Nb3Au on AlAs(001) by ML-r2SCAN with HSE06 band edges (remark: this method failed a lab check) -> φ_Bn 0.8 eV
interface between Zr3Cu4Si2 and Ge(111) by ML-r2SCAN with HSE06 band edges (remark: this method failed a lab check) -> φ_Bn 0.5 eV
CaSi on 3C-SiC(110) by ML-r2SCAN with HSE06 band edges (remark: this method failed a lab check) -> φ_Bn 0.5 eV
PdSn on AlGaN2(000-1) by ML-r2SCAN with HSE06 band edges (remark: this method failed a lab check) -> φ_Bn 2.6 eV